Compound  Symmetry  Case  Theory  Remark  Defect's formation energy in mid-gap, under the growth that favours it [eV]
SnPbK2IBrCl4  P-1, #2  substitutional Se impurity at the Cl site  an ML model of the study of a defect (r²SCAN+rVV10, against HSE06's band edges, with one trapped carrier's self-interaction removed)  further charges may be stable  0.11